Rough figures, taken from calculations and perturbed at random.

Evaluating the energy of the highest saddle point for an impurity jump for Va(S)-mediated Se(S) diffusion in MoS2 (P6_3/mmc, hexagonal, bulk 2H, charge state 0) (remark: At the highest saddle the closed shell isn't the lowest electronic state; If the spin changes on the way, to 2 unpaired electrons, the barrier in r2SCAN could be as low as 2.49 eV; If the spin changes on the way, to 2 unpaired electrons, the barrier in HSE06 could be as low as 2.41 eV) with approximate hybrid DFT (HSE06) gives about 2.63 eV.
Applied to a hydrogen interstitial defect complexed with a nitrogen interstitial defect in monoclinic HfO2 (P2_1/c, monoclinic) (remark: H_i–N_i(-2) can rearrange into a lower defect; the host may rearrange around H_i–N_i(-2); the host may rearrange around H_i–N_i(-4); H_i–N_i(-4) may not be converged; H_i–N_i can rearrange into a lower defect), approximate PBE0 gives the (2-/4-) CTL above the VBM as 5.85 eV.
According to approximate hybrid DFT (HSE06), the pair binding energy (F(O)^• + Mg(Si)′ ⇌ (F(O)-Mg(Si))^×, positive means attraction) for oxygen-site fluorine complexed with silicon-site magnesium in alpha-quartz SiO2 (P3_221, trigonal) equals 3.11 eV.
In the approximate DFT (r2SCAN) description of the W host with Tl solute at T = 900 K, the free energy change per solute atom on segregation from the bulk to grain boundaries is about -2.1 eV.
Using approximate r²SCAN with HSE06 band edges, we find that the Ec − EF at the interface for Nb4N5 on Ga2AsP(110) (remark: this method failed its lab check) is 1.16 eV.
The value we adopt for the approximate hybrid DFT (HSE06) pair binding energy (C(As)′ + Zn(Ga)′ ⇌ (C(As)-Zn(Ga))′′, positive means attraction) of arsenic-site carbon complexed with gallium-site zinc in CuAu-type InGaAs2 (an ordered alloy) is -0.35 eV.
Approximate hybrid DFT (HSE06) energy of the highest saddle point for an impurity jump for Va(Ga)-mediated Sc(Ga) diffusion in GaSb (F-43m, cubic, zinc-blende, charge state -3): about 1.09 eV.
